Machine-learning estimates for materials that may not exist (not calculations).

tetragonal NbTe4(111) covered by orthorhombic NiGe(011) was studied in ML-r²SCAN+rVV10, where its Φ(NiGe) − Φ(NbTe4) equals 0.09 eV.
Within ML-r²SCAN+rVV10, hexagonal Zn(0001) covered by cubic Yb(100), lattice match 2 is found to have a Φ(Yb) − Φ(Zn) of -1.58 eV.